These calculated values have been blurred a little, so none is exact.

Using approximate r2SCAN meta-GGA, we find that the transition level above valence band (0/-1) for Ge on Zr's site next to La on Zr's site in monoclinic ZrO2 (P21/c) is 0.36 eV.
The hole barrier from the first layer into the second that approximate HSE06+SOC assigns to the interface of Ga₀.₉₃₇₅Al₀.₀₆₂₅As with AlAs, pseudomorphic on In₀.₁₂₅Al₀.₈₇₅As(001) is about 0.65 eV.
The upper bound on the migration barrier (in all three dimensions) for interstitial vanadium diffusion in monoclinic HfO₂ (charge state +2, unpaired electrons: 3), according to approximate r2SCAN meta-GGA, is 2.9 eV.
Note that the approximate r2SCAN meta-GGA segregation energy per defect for a Σ3(112) grain boundary in Mo with S in hole 2 and S for its roomy atom, in a 3-fold cell is about -0.8 eV.
